Estimates for ideal, clean interfaces

According to ML-estimated r²SCAN+rVV10, Fd-3m ZrW2(100) on P63/mmc PtSb(10-10) has a work of interfacial separation of 3.54 J/m2. According to ML-estimated r²SCAN+rVV10, Im-3m Mo(110) on I4/mcm Nb5Ge3(211) has a work of interfacial separation of 4.36 J/m2. According to ML-estimated r²SCAN+rVV10, Fm-3m TaC(100) on Fd-3m Bi2Ru2O7(100) has a work of interfacial separation of 1.94 J/m2. According to ML-estimated r²SCAN+rVV10, cubic ErAuSn(110)/monoclinic HgCdO2(100) has a work of interfacial separation of 2.47 J/m2. According to ML-estimated r²SCAN+rVV10, B2 TiRe(110)/tetragonal ZrH2(101) has a work of interfacial separation of 3.42 J/m2. At the ML-estimated r²SCAN+rVV10 level, Fm-3m LaMg3(100) on P63/mmc Sr(0001) shows a work of interfacial separation of 1.13 J/m2. At the ML-estimated r²SCAN+rVV10 level, tetragonal TiAl(001)/δ-Ni2Si(100) shows a work of interfacial separation of 4.64 J/m2. According to ML-estimated r²SCAN+rVV10, Pm-3m ScAl3(100) on Pm-3m BaZrO3(100) (remark: this method failed a lab check: work of separation) has a work of interfacial separation of 1.96 J/m2.